About these data: all values are estimated by a machine-learned model of the named method and are neither calculated nor measured. Some random noise has been added.

Method: ML-r2SCAN+rVV10; property: film-substrate work of separation (including relaxation, with the impurity remaining on the surface where it is more stable); structure: the Rh(001)/PdCoO2(01-12) (delafossite structure) boundary decorated with N at an areal density of 5.8 nm^-2 (remark: this method has passed no lab check, and failed one on pairs that react); value: 1.63 J/m².
Q: What is the ML-HSE06 interstitial binding energy (relative to the existing neutral cluster and a distant neutral interstitial, positive if bound) for the defect in Ge (Fd-3m) made by adding an interstitial O atom to a single NV defect? A: 1.63 eV.
Turning to the Mo(110)/CrB-type VB(101) stack with 0.55 ML of S between the layers (remark: not checked against measurements), the ML-r2SCAN work of separation (relaxed separated slabs minus the joined interface, per unit area, with the impurity on its preferred side) amounts to 1.2 J/m².
For an extra H atom between lattice sites trapped by the vacancy-centred Se3V cluster in silicon, the capture energy (drop in energy on adding one neutral interstitial to the neutral cluster) expected from ML-HSE06 is about 2.46 eV.
ML-HSE06 complex binding energy (sum of the two neutral formation energies minus that of the neutral pair) for a complex of a single Ge atom replacing Te and an adsorbed Pt atom at nearest-neighbour separation in monolayer MoTe2: about 1.5 eV.
If ML-HSE06 is used for a single As vacancy and the N_i defect side by side in In0.5Ga0.5As, with In and Ga in alternate (001) planes (the real alloy is mostly random), the resulting pairing energy (isolated neutral defects minus neutral pair, positive if bound) is 3.1 eV.
For reference, the ML-HSE06 complex binding energy (sum of the two neutral formation energies minus that of the neutral pair) for Hf occupying one Sn site adjacent to Bi at a site normally held by O in SnO is -0.5 eV.
In the ML-HSE06 description of Sc at an interstitial site and a single Sb atom replacing Si in adjacent positions in the silicon lattice, the binding energy (drop in energy from two distant neutral defects to one neutral pair) is about 0.2 eV.
The ML-r2SCAN value of the dopant segregation energy (positive if the dopant prefers the semiconductor interior to every interface site) for a single Ga atom replacing Si sitting between the Tl film and the Si(001) surface (remark: an idealized interface) is about -0.78 eV.
The entry for W(110) on matlockite-type LaOBr(001) with 1.0e15 atoms/cm² of Cl between them (remark: this method failed a lab check: a work of adhesion's change between two substrates) records the ML-r2SCAN+rVV10 relaxed separation work as 0.39 J/m².
What does ML-HSE06 give for the neutral-pair binding energy of bixbyite Y2O3 with substitutional Cu on the Y site sitting right next to the Hf_Y substitutional defect? 4.2 eV.
The entry for SiGe, ordered as zinc blende (the real alloy is random) containing one Mn atom in an interstitial position and substitutional Se on the Ge site as nearest neighbours records the ML-HSE06 binding energy (separated minus paired, all defects neutral) as 0.5 eV.
For reference, the ML-r2SCAN dopant segregation energy (positive if the dopant prefers the semiconductor interior to every interface site) for one Mo atom in an interstitial position at the plane of contact between PdAs2 and Si(001) (remark: an idealized interface) is about -1.65 eV.
In this work, the binding energy (cost of moving the two defects far apart, all species neutral) for a complex of a single Co atom replacing Ge and Na at a site normally held by Si at nearest-neighbour separation in SiGe, ordered as zinc blende (the real alloy is random) at the ML-HSE06 level is 1.4 eV.
Applied to AgMg(110) on In2O3(110) (bixbyite structure) with an amount of O equivalent to 0.94 ML where the two meet (remark: not checked against measurements), ML-r2SCAN gives the work of adhesion (energy per area to part the interface into relaxed surfaces, leaving the impurity where the energy is lower) as 0.26 J/m².
Q: What is the ML-r2SCAN dopant segregation energy (positive if the dopant prefers the semiconductor interior to every interface site) for a single Cr interstitial at the interface that Si(111) forms with TiN (rock salt) (remark: an idealized interface)? A: -2.4 eV.
Method: ML-r2SCAN; property: segregation energy (minimum dopant energy over interface sites minus its energy within the semiconductor); structure: an interface between Y5Si3 and Ge(001) containing B occupying one Ge site (remark: an idealized interface); value: -0.7 eV.
